Task: estimate the ML-r2SCAN with HSE06 band edges result for F replacing Se in Cu₃PSe₄ in I4̄2m, tetragonal (at the allowed chemical potentials that minimize its formation energy) (remark: further charges may be stable).
Answer: defect formation energy ΔH_D,q (q = -1, E_F = E_V) 1.82 eV